## orthorhombic TiBa3O5 (No. 71)
ML-r2SCAN meta-GGA results
ΔEf: -3.1 eV per atom

## tetragonal Pd2ScGe3 (No. 139)
ML-revTPSS results
ΔEf: -0.5 eV per atom

## monoclinic NiGd4O8 (No. 15)
ML-r2SCAN+U results
ΔEf: -3.1 eV per atom

## Ba5O4 (P4/nmm)
ML-r2SCAN+rVV10 results
ΔEf: -2.5 eV per atom

## hexagonal SrLa7Ge9Pd15 (No. 183)
ML-r2SCAN meta-GGA results
ΔEf: -0.9 eV per atom

## trigonal Sr6Co3Mo4At3Ir3N3 (No. 143)
ML-r2SCAN meta-GGA results
ΔEf: -0.6 eV per atom

## Sb2Ir2Au (P-4m2)
ML-r2SCAN meta-GGA results
ΔEf: 0.0 eV per atom

## cubic RuAg8MnSrKO12 (No. 216)
ML-r2SCAN meta-GGA results
ΔEf: -0.8 eV per atom

## tetragonal Zn2CuTa (No. 123)
ML-r2SCAN meta-GGA results
ΔEf: -0.1 eV per atom

## orthorhombic Hf3BBi (No. 63)
ML-r2SCAN meta-GGA results
ΔEf: -0.5 eV per atom

## orthorhombic Al4Pd4Ca3 (No. 71)
ML-r2SCAN meta-GGA results
ΔEf: -0.8 eV per atom

## LiCu2Ge (P63/mmc)
ML-r2SCAN meta-GGA results
ΔEf: -0.2 eV per atom

## CaLa7Co4Ni15Bi9 (Ibam)
ML-r2SCAN meta-GGA results
ΔEf: -0.4 eV per atom

## monoclinic Ti2K3O8 (No. 15)
ML-r2SCAN+U results
ΔEf: -2.2 eV per atom

## orthorhombic GeIr4WO14 (No. 38)
ML-r2SCAN+rVV10 results
ΔEf: -1.3 eV per atom

## cubic SnPtMgLi (No. 216)
ML-r2SCAN meta-GGA results
ΔEf: -0.7 eV per atom